Learned estimates of DFT results for real and hypothetical materials (not first-principles results).

1. Ba(H2S)(SH)2 [Pmc21]: ML-r²SCAN maximum longitudinal piezoelectric strain constant 5.7 pC/N
2. Hg2SnSiN4 [I-4]: ML-r²SCAN maximum longitudinal piezoelectric strain constant 4.6 pC/N
3. silver aluminum telluride [P-4m2]: ML-r2SCAN+rVV10 and r2SCAN maximum longitudinal piezoelectric strain constant 1.4 pC/N
4. CdBiInB2O7 [Cmm2]: ML-r²SCAN maximum longitudinal piezoelectric strain constant 5.1 pC/N
5. Na2HgTiS4 [Pc]: ML-r²SCAN maximum longitudinal piezoelectric strain constant 17.2 pC/N
6. Am2Ge2O7 [P1]: ML-r2SCAN and HSE06 maximum longitudinal piezoelectric strain constant 9.3 pC/N
7. CaGaSbO [P63mc]: ML-r²SCAN maximum longitudinal piezoelectric strain constant 9.4 pC/N
8. LaCd2SnGeAs5 [Cc]: ML-r²SCAN maximum longitudinal piezoelectric strain constant 4.8 pC/N
9. Sr4Te3Se [R3m]: ML-r2SCAN+rVV10 and r2SCAN maximum longitudinal piezoelectric strain constant 15.0 pC/N
10. potassium zinc phosphate [Pna2_1]: ML-r2SCAN+U and HSE06 maximum longitudinal piezoelectric strain constant 6.7 pC/N
11. Mg3Sc4O9 [R3]: ML-r²SCAN maximum longitudinal piezoelectric strain constant 2.5 pC/N
12. AuAlCr4S8 [F-43m]: ML-r2SCAN and PBEsol+U maximum longitudinal piezoelectric strain constant 1.1 pC/N
13. MgIn2Te2Se2 [C2]: ML-r2SCAN+rVV10 and r2SCAN maximum longitudinal piezoelectric strain constant 5.6 pC/N
14. BaCu3InS4 [P3]: ML-r2SCAN and HSE06 maximum longitudinal piezoelectric strain constant 6.0 pC/N
15. CdAc2Se4 [P-42m]: ML-r2SCAN+rVV10 and r2SCAN maximum longitudinal piezoelectric strain constant 9.4 pC/N
16. CdGa2Se4 [I-4]: ML-r2SCAN+rVV10 and r2SCAN maximum longitudinal piezoelectric strain constant 3.5 pC/N
17. Ga3AlSb4 [P-43m]: ML-r²SCAN maximum longitudinal piezoelectric strain constant 2.4 pC/N
18. Ba4Zr2Mn2B2S13 [Cmc2_1]: ML-r2SCAN and PBEsol+U maximum longitudinal piezoelectric strain constant 7.6 pC/N
19. MgSc2ZrO6 [R3]: ML-r²SCAN maximum longitudinal piezoelectric strain constant 1.8 pC/N
20. CuMg2BS4 [I-42m]: ML-r²SCAN maximum longitudinal piezoelectric strain constant 3.9 pC/N
21. MgZnCd2Te4 [I-42m]: ML-r2SCAN+rVV10 and r2SCAN maximum longitudinal piezoelectric strain constant 2.0 pC/N
22. Ca2LuRhO5 [Cmc2_1]: ML-r²SCAN maximum longitudinal piezoelectric strain constant 31.5 pC/N
23. Ag2CdSiS4 [Pmn21]: ML-r²SCAN maximum longitudinal piezoelectric strain constant 8.8 pC/N
24. Cd2SnSiP4 [I-4]: ML-r²SCAN maximum longitudinal piezoelectric strain constant 1.3 pC/N
25. Sr5OS4 [I4]: ML-r2SCAN+rVV10 and r2SCAN maximum longitudinal piezoelectric strain constant 4.5 pC/N
26. B2SbP [I-42d]: ML-r2SCAN+rVV10 and r2SCAN maximum longitudinal piezoelectric strain constant 0.5 pC/N
27. cadmium thiogallate [I-4]: ML-r²SCAN maximum longitudinal piezoelectric strain constant 4.2 pC/N
28. Ca3Si2O7 [Ima2]: ML-r²SCAN maximum longitudinal piezoelectric strain constant 3.3 pC/N
29. K2LiVO4 [Cmc2_1]: ML-r²SCAN maximum longitudinal piezoelectric strain constant 5.8 pC/N
30. half-Heusler DyNiSb: ML-r²SCAN maximum longitudinal piezoelectric strain constant 3.7 pC/N
31. AuGaGd4S8 [F-43m]: ML-r2SCAN and PBEsol+U maximum longitudinal piezoelectric strain constant 5.7 pC/N
32. InSe2 [P1]: ML-r2SCAN+rVV10 and r2SCAN maximum longitudinal piezoelectric strain constant 35.4 pC/N